compound & space group & functional & result \\
\hline
ZnMnTeO6 & P312 & ML-r2SCAN+U & phonon contribution to the Helmholtz free energy (T = 600 K) -22 meV per atom \\
vanadium palladium telluride (V$_5$Pd$_{25}$Te$_8$) & I4/m & ML-r²SCAN & E$_{coh}$ (SOC) 4.02 eV per atom \\